Surrogate-model predictions

estimated r²SCAN+rVV10 gives hexagonal ScB2(0001) on a rhombohedral NiS(11-20) substrate a work of separation of 3.44 J/m2. estimated r²SCAN+rVV10 predicts that Pm-3m Ca3BiN(100) on Fm-3m CdO(100) has a work of separation of 1.27 J/m2. estimated r²SCAN+rVV10 gives tetragonal Ti5Te4(110) on a tetragonal Ir3Si(001) substrate a work of separation of 2.51 J/m2. estimated r²SCAN+rVV10 gives P6/mmm ThNi2(10-11) on R-3m Ba2NF(0001) (remark: this method failed a lab check: work of separation) a work of separation of 1.13 J/m2. estimated r²SCAN+rVV10 predicts that tetragonal Mo5Si3(110) on a cubic LaCd(110) substrate has a work of separation of 2.61 J/m2. estimated r²SCAN+rVV10 gives fcc Au(111) on a cubic LuRh2(100) substrate a work of separation of 3.25 J/m2. estimated r²SCAN+rVV10 gives Pm-3m HoHg(111) on P63/mmc Ti2GaC(0001) a work of separation of 3.07 J/m2. estimated r²SCAN+rVV10 gives tetragonal BaWO4(112) on a tetragonal ZnF2(100) substrate a work of separation of 0.86 J/m2.